Crystal, Space group, System, Functional, Remark, Result
trigonal CaCr2Al10, No. 162, -, ML-r2SCAN meta-GGA, -, unscreened plasma energy of free electrons 2.92 eV
monoclinic DyO2, No. 12, T = 300 K, ML-r2SCAN meta-GGA, -, lattice thermal conductivity (c) 13.4 W/(m K)
orthorhombic Fr2PdMnF6, No. 70, -, ML-r²SCAN+U, -, vibrational free energy (298 K) -21 meV/atom
CoNi6Sn, P-6m2, -, ML-r2SCAN meta-GGA, -, universal anisotropy index 0.285
amorphous (SiO2)0.758(P2O5)0.168(Y2O3)0.075, -, -, ML-r²SCAN with HSE06's shift, a learned potential made the glass; this method failed a lab check, refractive index at 633 nm 1.531
amorphous Hf36C23H28Si13 at 1.802 g/cm³, -, -, ML-r²SCAN+rVV10, a learned potential made the glass, mean bond length 2.164 Å
monoclinic Ta3Te2, No. 11, -, ML-r2SCAN meta-GGA, -, Poisson ratio 0.274
tetragonal ZrSc5Al10Zn2, No. 139, -, ML-r2SCAN meta-GGA, -, net moment 0.000 μB per atom
orthorhombic Ba3Pt3Al, No. 63, -, ML-r2SCAN meta-GGA, -, reflectance (dip in reflectance) 35.7 %
monoclinic Li4AgBiO6, No. 5, -, ML-r²SCAN shifted to the HSE06 gap, -, Abbe number 8.2
hexagonal FeAuIn, No. 190, -, ML-r2SCAN meta-GGA, -, rms Fermi velocity 3.61 ×10⁵ m/s
LiAsTe2, R-3, As on Te's site, ML-HSE06 hybrid DFT, further charges may be stable, transition level below conduction band (+1/0) 1.03 eV
tetragonal La2AuAl4Si2, No. 139, -, ML-r2SCAN meta-GGA, -, states at Fermi level 0.351 per eV per atom
trigonal RbHgScF6, No. 149, -, ML-r²SCAN shifted to the HSE06 gap, -, refractive index at 589 nm (along c) 1.45
trigonal BaNbAsO6, No. 149, -, ML-r2SCAN meta-GGA, -, estimated least direct gap slope with log volume -0.53 eV
Ca3AgCu4, P4/mmm, -, ML-r2SCAN meta-GGA, -, mean interband ε2 from 800 to 2500 nm 29.4